At the ML-DFT (r2SCAN) level, the ZnS(110)–YRh5 interface shows an interfacial energy σ of -0.39 J m-2.